According to ML-HSE06+SOC, the junction between Al0.4375Ga0.5625As and In0.1875Al0.8125P on Si0.71875Ge0.28125(001) (remark: this method failed a lab check) has a band offset VBM(Al0.4375Ga0.5625As) − VBM(In0.1875Al0.8125P) of 0.80 eV.
According to ML-r2SCAN with HSE06 band edges, a HfIr3 contact to GaP(110) (remark: this method failed a lab check) has an n-type Schottky barrier of 1.10 eV.
At the ML-r2SCAN level, a-Si45Te35Ge20 (remark: a learned potential made the glass) shows a static relative permittivity of 16.6.
According to ML-HSE06, Tl4GaCuI5Br (Cc) has a predicted band gap Eg of 2.55 eV.
According to ML-r2SCAN+rVV10 with HSE06 band edges, the zirconium self-interstitial (Zr_i) in calcium zirconium sulfide (Pnma) (growth conditions most conducive to defect formation) (remark: further charges may be stable) has a defect formation energy at mid-gap of 0.14 eV.
At the ML-r2SCAN+rVV10 level, a-S46Te36Ge18 (remark: a learned potential made the glass) shows an E-modulus of 16.7 GPa.
At the ML-r2SCAN level, the scandium silicide Sc5Si3 (P6_3/mcm) shows a ρ(300 K) of 97 μΩ-cm.
According to ML-r2SCAN+rVV10, quasi-harmonic to first order, Li4ZnP2 (I212121) has a mean linear thermal expansion coefficient at 300 K from r2SCAN of 24.1 ×10⁻⁶ K⁻¹.